GdSb (100) [Fm3̄m]/YbHg (110) [Pm3̄m] / ML-r2SCAN+rVV10 (remark: this method failed a lab check) / work of separation: 1.33 J/m²
crystalline Nb₃TiN₄ on an a-HfO₂ substrate / ML-DFT-r2SCAN (remark: a learned potential made the glass) / unrelaxed work of separation: 1.95 J/m²
ZrO₂ (100) [P4₂/nmc]/RbHoS₂ (0001) [R3̄m] heterojunction / ML-r2SCAN+rVV10 with HSE06 band edges (remark: 4f levels left out) / valence offset (film less substrate): -4.06 eV
RbY2AgS4 (Cmcm) / ML-DFT-r2SCAN / hole mass: 0.87 m_e